Surrogate-model predictions

1. monoclinic Ga2O3, nearest-neighbour pair of a single Te atom replacing O and a single O atom replacing Ga: surrogate HSE06 binding energy (positive if they attract) (O_Ga(-2) + Te_O(0) → O_Ga–Te_O(-2)) 2.41 eV
2. crystalline InGaZnO4, with Ga and Zn ordered in rows, sodium in place of one zinc atom paired with yttrium on the gallium site: ML-estimated HSE06 binding energy (positive if they attract) (Fermi level at the valence band's top) 0.15 eV